However they are worded, all statements below give machine-learned estimates of the named method's results, not calculations or measurements. Some random noise has been added.

With the surrogate r2SCAN+rVV10 functional, the relaxed separation work (lower of the values for leaving the impurity on the film or on the substrate) for the Nb(110)/TiAl-ended Ti3AlC(111) (antiperovskite structure) interface with 8.3e14 atoms/cm² of B (remark: this method has passed no lab check, and failed one on pairs that react) works out to 5.00 J/m2.
With surrogate HSE06, the binding energy for the nearest-neighbour configuration of H at an interstitial site and interstitial Au in SnO (remark: all defects neutral) is about 0.40 eV.
The short answer is that the surrogate HSE06 binding energy (cost of moving the two defects far apart, all species neutral) for an interstitial Cu atom in the first coordination shell of a single Nb interstitial in quartz-type GeO2 is 0.7 eV.
The predicted segregation energy (dopant energy at the best interface site minus that inside the semiconductor) for an extra Mn atom between lattice sites at the buried interface of ZrNi2Si2 (relaxed from COD 1530965)-covered Si(001) (remark: an idealized interface), using surrogate r2SCAN, is about -1.3 eV.
Here the relaxed interfacial work of separation for Au(001) on Ta2B(101) (CuAl2 structure) with 1/2 ML of B between them (remark: not checked against measurements) is given by surrogate r2SCAN as 2.7 J/m2.
The table lists the surrogate HSE06 interstitial detachment energy (cost of moving the added interstitial far from the cluster, all species neutral) for a single O interstitial held at a vacancy with two P on neighbouring lattice sites in Si as 2.81 eV.
Our surrogate HSE06 estimate of the total binding energy (fully separated minus clustered, neutral charge states throughout) for the vacancy-centred Sn3InV cluster in germanium is 2.5 eV.
According to surrogate r2SCAN, the interface segregation energy (lowest-energy interface site minus semiconductor bulk site) for interstitial Fe at the interface between NbGe2 and Si(111) (remark: an idealized interface) equals -2.3 eV.
Question: For the HfN/Si(111) interface with a single Zn atom replacing Si (remark: an idealized interface), what is the dopant segregation energy (positive if the dopant prefers the semiconductor interior to every interface site) in surrogate r2SCAN? Answer: -1.5 eV.
Checked the surrogate r2SCAN segregation energy (negative when the best interface site is more stable than a site inside the semiconductor) for one Sb atom in place of a host Si atom where YCu5 meets Si(110) (remark: an idealized interface) and got -1.10 eV.
Checked the surrogate r2SCAN minimum segregation energy (interface minus semiconductor interior, at the most favourable site) for an extra W atom between lattice sites at the boundary between Ge(111) and a film of Pt2Ge (remark: an idealized interface) and got about -2.7 eV.
We report the surrogate r2SCAN separation energy per unit area (after relaxation, impurity kept on the side that minimizes the energy) for Zr-ended 211 MAX-type Zr2SnC(0001) coated with Tl(0001), with 13.1 Al atoms per square nanometre at the boundary (remark: not checked against measurements) as 1.2 J/m².
In the case of one Ru atom in an interstitial position at the boundary between Si(111) and a film of Ti2In5 (remark: an idealized interface), the segregation energy (dopant energy at the best interface site minus that inside the semiconductor) from surrogate r2SCAN is -1.9 eV.
The entry for the P-on-Si substitution where amorphous Ga0.9Al0.1O1.5 meets Si(001) (remark: an idealized interface; a learned potential made the glass) records the surrogate r2SCAN segregation energy (energy change on moving the dopant from inside the semiconductor to its most stable interface site) as about -0.5 eV.
Density functional theory with surrogate r2SCAN puts the segregation energy (best interface site versus semiconductor bulk, negative values favour pile-up) for Au at an interstitial site at an interface site in the Ti5Si3/Ge(110) stack (remark: an idealized interface) at -3.1 eV.
Modelling a pair of adjacent defects in wurtzite GaN comprising one Ba atom in place of a host Ga atom and one Ag atom in place of a host Ga atom with surrogate HSE06, one finds that the pair binding energy (neutral charge states, negative if unbound) is about 0.5 eV.
Going by surrogate HSE06, the neutral-state binding energy for the nearest-neighbour configuration of Y at a site normally held by Mo and one Ag atom in place of a host Mo atom in monolayer MoS2 should be 1.0 eV.
Question: For Mn at an interstitial site and the Ni_i defect side by side in Ge (Fd-3m) (remark: all defects neutral), what is the defect-defect binding energy in surrogate HSE06? Answer: about 0.9 eV.
